TeMo2SeO2 (P-1) / ML-r²SCAN+rVV10 / bulk modulus B 56 GPa
Mo₂N in contact with Ge (100) / ML-DFT-r2SCAN / interfacial energy 1.19 J m⁻²
HfZn₂ in contact with ZnO (0001) / ML-DFT-r2SCAN / interfacial energy -1.70 J m⁻²
Zn₃TeSe₂O₄ (P1, No. 1) / ML-r²SCAN+rVV10 / hole effective mass 1.50 m0
glassy Zn₂₆La₁₂.₃Si₅.₇O₅₅.₉ / ML-r²SCAN+rVV10 (remark: a learned potential made the glass) / per-atom formation energy -2.49 eV atom⁻¹
largely disordered HfNi on top of a-ZrO₂ / ML-DFT-r2SCAN (remark: a learned potential made the glass) / work of separation with slabs frozen at the interface geometry 4.53 J m⁻²
Ba5Al5Si (R3m) / ML-DFT-r2SCAN / ωp 1.82 eV
In₃MnO₂ (Pnnm, No. 58) / ML-DFT-HSE06 / estimated Eg 0.00 eV